Estimated by a model fitted to DFT

wurtzite ZnO (space group P63mc), Be on Zn's site next to Li on Zn's site | surrogate HSE06 | binding energy with the Fermi level at the conduction band's bottom: 0.03 eV
zinc-blende GaAs, interstitial Fe atom in the first coordination shell of Cu substituting for Ga | ML-estimated HSE06 | energy lowering upon pairing, Cu_Ga(-2) + Fe_i(+1) → Cu_Ga–Fe_i(-1): 0.93 eV
α-quartz SiO2, Lu_Si-H_i complex | ML-HSE06 | binding energy (positive if they attract) (Lu_Si(-1) + H_i(+1) → Lu_Si–H_i(0)): 2.16 eV
polar orthorhombic HfO2, nearest-neighbor pair of lutetium substituting for hafnium and substitutional aluminum on the hafnium sublattice | ML-HSE06 | pair binding energy (Al_Hf(-1) + Lu_Hf(-1) → Al_Hf–Lu_Hf(-2)): -0.04 eV
zinc-blende BAs, Ag on B's site next to a vacancy of As | ML-estimated HSE06 | complex binding energy, Ag_B(-1) + v_As(0) → Ag_B–v_As(-1): 3.59 eV
2H-AlN, single Hf atom replacing Al paired with the Mo_Al substitutional defect at nearest-neighbour distance | surrogate HSE06 | defect-pair binding energy for Hf_Al(+1) + Mo_Al(+2) → Hf_Al–Mo_Al(+3): -0.95 eV
zinc-blende ZnS (space group F-43m), interstitial Be next to interstitial vanadium (V, which isn't a vacancy) | ML-predicted DFT-HSE06 | binding energy E_b for (Beᵢ–vanadiumᵢ)⁺⁴ from Beᵢ⁺² + vanadiumᵢ⁺² (isolated defects minus complex): -1.35 eV
antiferrodistortive SrTiO3, 1NN complex of the Cl_O substitutional defect with La on the Sr sublattice | surrogate HSE06 | complex binding energy, Cl_O(+1) + La_Sr(+1) → Cl_O–La_Sr(+2): -0.23 eV
InGaZnO4 (space group P2/m), Hf on Ga's site next to interstitial Zn, an ordered alloy | ML-estimated HSE06 | defect-pair binding energy for Hf_Ga(+1) + Zn_i(0) → Hf_Ga–Zn_i(+1): 0.38 eV
anatase TiO2 (space group I41/amd), vacant O site with an extra Be atom between lattice sites as its nearest neighbour | ML-predicted HSE06 | association energy for v_O(+2) + Be_i(+2) + 2 e⁻ → v_O–Be_i(+2): -0.19 eV
diamond cubic Si, Ag_Si-Al_Si complex | ML-HSE06 | Fermi-level-dependent binding energy at the valence band's top: 1.32 eV
HfZrO4 (space group Pc), Ga at a site normally held by Hf paired with the In_Zr substitutional defect at nearest-neighbour distance, an ordered alloy | estimated HSE06 | binding energy of the complex formed via Ga_Hf(+1) + In_Zr(0) → Ga_Hf–In_Zr(+1): 0.82 eV